Rough figures, taken from calculations and perturbed at random.

For a system consisting of a complex of Zr at the Ga position and a missing Ga atom (Zr_Ga–V_Ga) in β-Ga2O3 (remark: the host may rearrange around Zr_Ga–v_Ga(+1); Zr_Ga–v_Ga can rearrange into a lower defect), the approximate PBE0 charge-state transition level (+/0) referenced to the VBM is about 2.04 eV.
When P4/mmm TiAl(101) on I41/amd Mg2NF(100) (remark: this method failed a lab check: work of separation) is treated with approximate r2SCAN+rVV10, the work of separation is 1.85 J/m^2.
For O in place of As or P at the interface of In0.5Ga0.5P on GaAs(001) (1.56×10¹⁴ per cm²), we find the approximate HSE06 hybrid DFT impurity segregation energy (interface minus bulk GaAs) to be -0.51 eV.
What does approximate r2SCAN meta-GGA give for the segregation energy per defect of a Σ3(112) grain boundary in copper with oxygen segregated to interstitial site 3, in a 2-fold cell? about -0.68 eV.
Going by approximate HSE06 hybrid DFT, the migration barrier height along [0 0 1] for O hopping between interstitial positions in Si3N4 (P63/m, No. 176, β-phase, charge state 0) should be 1.4 eV.
Our approximate r2SCAN meta-GGA estimate of the minimum computed energy of the pair at 3.61 Å relative to the pair at its shortest separation (total charge 0) for Ga on Si's site next to N on C's site in 4H-SiC (P63mc) is 0.58 eV.
For the charge-state transition level (4+/2+) referenced to the VBM for N at the O position (N_O) in monoclinic HfO2, the approximate HSE06 hybrid DFT value is 1.37 eV.
The value we adopt for the approximate HSE06 hybrid DFT charge-state transition level (5+/3+) referenced to the VBM of a complex of Hf at the In position and N at the O position (Hf_In–N_O) in cubic In2O3 (remark: Hf_In–N_O(+5) has rearranged away from the named sites; Hf_In–N_O(+5) may not be converged; Hf_In–N_O(+3) has rearranged away from the named sites) is 1.3 eV.
The approximate HSE06 hybrid DFT prediction for the E_bind (neutral pair from neutral constituents, > 0 is attractive) of a complex of F at the O position and F at the O position (F_O–F_O) in monoclinic ZrO2 is 0.28 eV.
The E_bind (neutral pair from neutral constituents, > 0 is attractive) for a complex of Zn at the In position and a missing O atom (Zn_In–V_O) in bixbyite In2O3 (Ia-3, No. 206), according to approximate HSE06 hybrid DFT, is about 3.2 eV.
Note on a Cu2CdSiTe4(001)/ZnGa2O4(100) junction: CBO (Cu2CdSiTe4 − ZnGa2O4) with approximate r2SCAN+rVV10 with HSE06 band edges is 0.0 eV.
The CBO (SiO2 − ZrO2) for a SiO2(001) (P41212)/ferroelectric orthorhombic ZrO2(100) junction, according to approximate r2SCAN+rVV10 with HSE06 band edges, is 1.23 eV.
The approximate HSE06 with spin–orbit coupling prediction for the CBO (Al0.8125Ga0.1875As − AlAs0.875Sb0.125) of AlAs0.875Sb0.125/Al0.8125Ga0.1875As on AlAs(001) is about -0.09 eV.
What does approximate r2SCAN+rVV10 give for the work of separation of the YNbO4(010)/TiS2(0001) interface? 0.14 J/m^2.
As for the Cr3Ga/SiGe(001) interface (remark: this method failed its lab check), the n-type Schottky barrier with approximate r2SCAN with HSE06 band edges comes out at 0.4 eV.
